# ML estimates for real and hypothetical materials (not calculations)

We ran ML-r2SCAN+rVV10 with HSE06 band edges on RuAl(110) on ZnO(11−20) (wurtzite structure) and found that its Schottky barrier Φn is -0.04 eV. When K2PbSe3O9 (P1, triclinic) is calculated with ML-HSE06, the estimated energy band gap is 4.70 eV. We ran ML-r2SCAN+rVV10 on Gd2CaTe4 (Pnma, orthorhombic) and found that its electron effective mass m* is 0.54 m_e. When TlGdTeO6 (P-31c, trigonal) is calculated with ML-r²SCAN, the hole effective mass is 4.8 m_e. When MoAl3C3 (P63/mmc) is calculated with ML-r²SCAN, the free-carrier plasma frequency is 3.49 eV. We ran ML-r²SCAN on a film of TlSb on amorphous HfO2 (remark: a learned potential made the glass; this method failed a lab check) and found that its effective work function (EWF) is 4.16 eV. When PdMgCuF6 (C2/c, monoclinic) is calculated with ML-r2SCAN+U, the electron effective mass m* is 12.2 m_e. We ran ML-r²SCAN on amorphous SiO2/HfO2 with an oxide layer of 50% Lu and 50% Ti (remark: a learned potential made the glass; this method failed a lab check; the HfO2 is largely crystalline) and found that its threshold voltage shift is -0.091 V.